According to ML-DFT-r2SCAN, a dilute solid solution of iridium in tetragonal cobalt metal (Co) [No. 139] has a solution energy relative to the elemental solute of 0.3 eV.
According to ML-r²SCAN+rVV10 with HSE06 band edges, a strontium self-interstitial (Sr(i)) in tetragonal Sr4Bi2O [No. 139] (remark: further charges may be stable) has a (1+/0) CTL above the VBM of 1.4 eV.
According to ML-DFT-r2SCAN, HfLa on amorphous HfO2 with 7 O/nm² between them (remark: a learned potential made the glass) has a work of separation with slabs frozen at the interface geometry of 3.3 J m⁻².
At the ML-DFT-r2SCAN level, tetragonal MnSn4Te5 [No. 79] shows an incompressibility of 35 GPa.
At the ML-DFT-HSE06 level, monoclinic C6H8N10 [No. 14] shows a predicted bandgap of 3.9 eV.
At the ML-DFT-r2SCAN level, amorphous Pd75Ta19W6 oxide (remark: a learned potential made the glass) shows a static relative permittivity of 17.
According to ML-DFT-r2SCAN, cubic Ta21Cr7Si12 [No. 227] has a predicted bandgap of 0.0 eV.
At the ML-DFT-r2SCAN level, the (001) surface of Nb2Al3 [I4/mmm] shows an E_vac − E_F of 3.9 eV.
At the ML-DFT-r2SCAN level, Ca4Fe79P11Si6 amorphous alloy (remark: a learned potential made the glass) shows a dens. of 6.7 g/cm3.
According to ML-r²SCAN+rVV10, Bi(0001)/CuBSe2(110) (remark: this method failed a lab check) has a work of separation of 0.3 J m⁻².
At the ML-r²SCAN+rVV10 level, monolayer HfS2 on Cr(110) shows an unrelaxed interfacial cleavage energy of 2.4 J m⁻².
According to ML-RPBE, the (010) surface of Er5BiCa5 [C2/m] has a RPBE-calculated adsorption energy E_ads for OOH of 1.2 eV.
According to ML-DFT (LDA), the (11-22) surface of hexagonal Y5Si3 [No. 193] has a specific surface energy of 1.4 J m⁻².
At the ML-r²SCAN+rVV10 level, orthorhombic AsH14C14S3N [No. 30] shows an incompressibility of 11 GPa.
At the ML-DFT-r2SCAN level, Tl2HIr3S3 [Cmmm] shows a modulus of elasticity in shear of 27 GPa.
According to ML-DFT-r2SCAN, B18C4Fe78 amorphous alloy (remark: a learned potential made the glass) has a dens. of 7.3 g/cm3.
At the ML-r²SCAN on a learned potential's paths level, tin interstitial migration in hexagonal Hf4Cu3Sn2Se8 [No. 194] (path: the easiest) shows an activation energy for migration of 0.5 eV.
According to ML-r²SCAN+U, triclinic MgCoMn3O8 [No. 1] has an incompressibility of 107 GPa.
At the ML-r²SCAN with HSE06's shift level, amorphous Si13Te50Se37 (remark: a learned potential made the glass; this method failed a lab check) shows a predicted band gap energy by the Tauc method of 0.8 eV.
According to ML-DFT-r2SCAN, Mg6Ir5Zn [Cmmm] has a formation energy from the elements of -0.3 eV atom⁻¹.
At the ML-DFT-r2SCAN level, a dilute solid solution of chromium in body-centered cubic elemental gallium [No. 229] shows a solution energy relative to the elemental solute of 0.0 eV.
According to ML-DFT-PBEsol, monoclinic Ba2Ca3Ag4 [No. 14] has a formation energy from the elements of -0.2 eV atom⁻¹.
At the ML-DFT-HSE06 level, orthorhombic permanganate of potash (KMnO4) [No. 62] shows a high-frequency dielectric constant of 2.8.
According to ML-r²SCAN and r²SCAN+rVV10, monoclinic ordered Rb0.4Na0.6Br [No. 6] has an ε(0) of 5.9.
At the ML-DFT-r2SCAN level, tetragonal Ca2B2SbPO10 [No. 119] shows a modulus of elasticity in shear of 71 GPa.
At the ML-DFT-HSE06 level, triclinic CsBi2H3V2O10 [No. 2] shows a predicted bandgap of 4.3 eV.
According to ML-r²SCAN and r²SCAN+rVV10, monoclinic ordered Na0.75Li0.25F [No. 5] has a high-frequency dielectric constant of 1.9.
According to ML-r²SCAN+rVV10, hexagonal NaTiW3Si8C16 [No. 187] has a predicted bandgap of 0.0 eV.
According to ML-DFT-r2SCAN, the (211) surface of Ta3Cu13 [Amm2] has a specific surface energy of 2.0 J m⁻².
At the ML-DFT-r2SCAN level, the (11-23) surface of NbGeH [P-6m2] shows a specific surface energy of 2.0 J m⁻².
At the ML-DFT-r2SCAN level, a-GeYOxNy (Ge:Y = 81:19, O:N = 68:32) (remark: a learned potential made the glass) shows a ΔE_form of -1.8 eV atom⁻¹.
According to ML-r²SCAN+rVV10, a neutral P vacancy in RbCrP2Se7 [C2] (P-rich) has a defect formation energy of 2.1 eV.